Estimated by a model fitted to DFT

emplectite BiCuS2 (001) with a cubic LaMg (100) overlayer by ML-estimated r²SCAN+rVV10 (remark: this method failed a lab check: work of separation) => work of separation 3.4 J/m²
cubic Ir3Ge7 (100) with a fcc Rh (100) overlayer by ML-estimated r²SCAN+rVV10 => work of separation 4.2 J/m²
cubic C (100) with a scheelite-type CaZnF4 (001) overlayer by ML-estimated r²SCAN+rVV10 => work of separation 0.5 J/m²
rhombohedral Y2C (0001) with a C15 ScNi2 (111) overlayer by ML-estimated r²SCAN+rVV10 => work of separation 3.2 J/m²